Estimates for ideal, clean interfaces

At the estimated r2SCAN+rVV10 level, an antifluorite Ir2P(100)/trigonal La2O3(0001) junction (remark: this method failed a lab check: work of separation) shows a separation work of 1.56 J/m².